crystal, space group, system, method, result
CdY8Bi7O24(0001) slab, "R3m, rhombohedral", -, ML-RPBE, adsorption energy of CO by RPBE -0.48 eV
Hf6MnGa3Sb2Pd2Pt7, Pm, (001) surface, ML-RPBE, adsorption energy of H by RPBE -0.28 eV
Bi4As2O3(201) slab, "P2_1, monoclinic", -, an ML model of the study of adsorption in HSE06+D4 (starting from r2SCAN+rVV10's structures), adsorption energy of H by HSE06+D4 -0.18 eV
Ho2BSe(010) slab, "Pmmn, orthorhombic", -, ML-RPBE, adsorption energy of N by RPBE -1.74 eV
GdMg3Rh4(112) slab, "P4/mmm, tetragonal", -, ML-RPBE, adsorption energy of H by RPBE -0.77 eV
Mn2FeN2, I4/mmm, (103) surface, an ML model of the study of adsorption in HSE06+D4 (starting from r2SCAN's structures), adsorption energy of H2O by HSE06+D4 -0.65 eV
CsInB2N2(110) slab, "C2, monoclinic", -, ML-RPBE, adsorption energy of OH by RPBE -0.62 eV
SrLaAuAs2, C2/m, (001) surface, ML-RPBE, adsorption energy of C by RPBE 4.18 eV
Sc7O2N5(20-1) slab, "C2/m, monoclinic", -, an ML model of the study of adsorption in HSE06 (starting from r2SCAN's structures), adsorption energy of CO by HSE06 -0.72 eV
Er2RhGa3(001) slab, "Cm, monoclinic", -, ML-RPBE, adsorption energy of CO by RPBE -1.26 eV
CrTa2O3, P4/mmm, (102) surface, ML-r2SCAN meta-GGA, adsorption energy of Cl by r2SCAN -2.41 eV
Na7Cd4Te3Au7S8(33-1) slab, "Cm, monoclinic", -, ML-RPBE, adsorption energy of H by RPBE 0.58 eV